Neural-network predictions for possibly hypothetical materials.

## a-La32Si9O44.8N14.2
ML-DFT-HSE06 results
remark: a learned potential made the glass
estimated bandgap with tail states: 3.72 eV

## amorphous Ge75Y21Al4 oxide
ML-DFT-r2SCAN results
remark: a learned potential made the glass
estimated bandgap with tail states: 3.71 eV

## a-Si17.2Y9Mg7.9Ti3.4O62.5
ML-DFT-HSE06 results
remark: a learned potential made the glass
estimated bandgap with tail states: 4.74 eV

## amorphous Si53Y33Al14 oxynitride with 9% N
ML-DFT-r2SCAN results
remark: a learned potential made the glass
estimated bandgap with tail states: 4.06 eV

## amorphous Al46La42Sb12 oxide
ML-DFT-r2SCAN results
remark: a learned potential made the glass
estimated bandgap with tail states: 3.81 eV

## amorphous tin-silicon-selenium-sulfur (30 at.% Sn, 5 at.% Si, 34 at.% Se and 31 at.% S)
ML-r2SCAN+D3 results
remark: a learned potential made the glass
estimated gap without tail states: 1.47 eV

## amorphous Sb oxynitride with 37% N
ML-DFT-HSE06 results
remark: a learned potential made the glass
estimated bandgap with tail states: 2.48 eV

## a-Mg24.5Ti9.5Y9O57
ML-DFT-HSE06 results
remark: a learned potential made the glass
estimated bandgap with tail states: 4.56 eV

## amorphous arsenic-tellurium-sulfur (9 at.% As, 77 at.% Te and 14 at.% S)
ML-DFT-HSE06 results
remark: a learned potential made the glass
estimated gap without tail states: 1.23 eV

## a-Sr19.8Si13.2La5.4Y2.9O58.7
ML-DFT-HSE06 results
remark: a learned potential made the glass
estimated bandgap with tail states: 5.05 eV

## amorphous Sc78Sb15Ta7 oxide
ML-DFT-HSE06 results
remark: a learned potential made the glass
estimated bandgap with tail states: 4.70 eV

## a-Si23.6Y11.6O64.7
ML-DFT-r2SCAN results
remark: a learned potential made the glass
estimated bandgap with tail states: 4.72 eV

## amorphous Y56Sb41Ta3 oxynitride with 17% N
ML-DFT-HSE06 results
remark: a learned potential made the glass
estimated bandgap with tail states: 3.40 eV

## a-Al33.8Si8.4O38.1N19.6
ML-DFT-r2SCAN results
remark: a learned potential made the glass
estimated bandgap with tail states: 3.19 eV

## amorphous Sb62Al32La6 oxide
ML-DFT-HSE06 results
remark: a learned potential made the glass
estimated bandgap with tail states: 3.88 eV

## a-Sr33.9Si7.1Ti3.6O55.4
ML-DFT-r2SCAN results
remark: a learned potential made the glass
estimated bandgap with tail states: 3.35 eV

## a-Si21.2Al14La4.8O38.4N21.6
ML-DFT-HSE06 results
remark: a learned potential made the glass
estimated bandgap with tail states: 4.30 eV

## amorphous Mg54S46 oxide
ML-DFT-HSE06 results
remark: a learned potential made the glass
estimated bandgap with tail states: 5.48 eV

## a-Si25.9Sr12.8O54.5N6.7
ML-DFT-r2SCAN results
remark: a learned potential made the glass
estimated bandgap with tail states: 3.67 eV

## amorphous silicon-antimony-selenium (6 at.% Si, 33 at.% Sb and 61 at.% Se)
ML-r2SCAN+D3 results
remark: a learned potential made the glass
estimated gap without tail states: 1.60 eV

## amorphous Si66La20Sc14 oxide
ML-DFT-HSE06 results
remark: a learned potential made the glass
estimated bandgap with tail states: 5.79 eV

## amorphous Ga24Si8Te68
ML-r2SCAN+D3 results
remark: a learned potential made the glass
estimated gap without tail states: 1.13 eV

## amorphous Si46Y31La23 oxide
ML-DFT-HSE06 results
remark: a learned potential made the glass
estimated bandgap with tail states: 5.69 eV

## a-Mg18.1Si12.3Al10.7O58.8
ML-DFT-r2SCAN results
remark: a learned potential made the glass
estimated bandgap with tail states: 4.10 eV

## a-Sr22.9Al18Si3.1O56
ML-DFT-HSE06 results
remark: a learned potential made the glass
estimated bandgap with tail states: 4.68 eV

## amorphous germanium-silicon-arsenic-selenium-sulfur (20 at.% Ge, 10 at.% Si, 29 at.% As, 4 at.% Se and 37 at.% S)
ML-DFT-HSE06 results
remark: a learned potential made the glass
estimated gap without tail states: 2.18 eV

## a-Si18.1La10.6Ta5.5O65.8
ML-DFT-HSE06 results
remark: a learned potential made the glass
estimated bandgap with tail states: 5.47 eV

## amorphous germanium-arsenic-tellurium (12 at.% Ge, 45 at.% As and 43 at.% Te)
ML-DFT-HSE06 results
remark: a learned potential made the glass
estimated gap without tail states: 1.42 eV

## a-Si33.6Sc4.2O39.8N22.4
ML-DFT-r2SCAN results
remark: a learned potential made the glass
estimated bandgap with tail states: 3.18 eV

## amorphous Si87Mg13 oxynitride with 32% N
ML-DFT-r2SCAN results
remark: a learned potential made the glass
estimated bandgap with tail states: 3.62 eV

## amorphous As52Ta28Y20 oxynitride with 7% N
ML-DFT-HSE06 results
remark: a learned potential made the glass
estimated bandgap with tail states: 4.19 eV

## amorphous antimony-selenium-sulfur (15 at.% Sb, 40 at.% Se and 45 at.% S)
ML-DFT-HSE06 results
remark: a learned potential made the glass
estimated gap without tail states: 1.96 eV